## amorphous Ga11Sb5Te46Se38
an ML model of a learned potential results
density (d): 5.2 g/cm^3

## amorphous Mg25.7Ga19.4O54.9
an ML model of a learned potential results
density (d): 3.6 g/cm^3

## amorphous gallium-germanium-tellurium-selenium (25 at.% Ga, 19 at.% Ge, 42 at.% Te and 14 at.% Se)
an ML model of a learned potential results
density (d): 5.0 g/cm^3

## amorphous As34Te44Se22
an ML model of a learned potential results
density (d): 5.1 g/cm^3

## amorphous Si50Y33Ta17 oxide
an ML model of a learned potential results
density (d): 4.2 g/cm^3

## amorphous As88Sc12 oxide
an ML model of a learned potential results
density (d): 3.5 g/cm^3

## amorphous La23.6Si12Sr2.8Y1.6O51N9
an ML model of a learned potential results
density (d): 5.2 g/cm^3

## amorphous arsenic-antimony-tellurium (47 at.% As, 10 at.% Sb and 43 at.% Te)
an ML model of a learned potential results
density (d): 5.4 g/cm^3

## amorphous Mg53.9O30.4N15.7
an ML model of a learned potential results
density (d): 2.9 g/cm^3

## amorphous Si22.7Sc10.6Y2.1O64.5
an ML model of a learned potential results
density (d): 2.8 g/cm^3

## amorphous Si64Ta32Al4 oxide
an ML model of a learned potential results
density (d): 3.7 g/cm^3

## a-Ge0.68La0.32O0.92N0.613
an ML model of a learned potential results
density (d): 5.0 g/cm^3

## amorphous Si63Sr22Mg15 oxide
an ML model of a learned potential results
density (d): 2.9 g/cm^3

## a-Si0.8Ti0.11Ta0.09O1.753N0.195
an ML model of a learned potential results
density (d): 2.8 g/cm^3

## amorphous Ge17Ga10Se64S9
an ML model of a learned potential results
density (d): 4.0 g/cm^3

## amorphous Al33.5Si5.4O61.1
an ML model of a learned potential results
density (d): 2.8 g/cm^3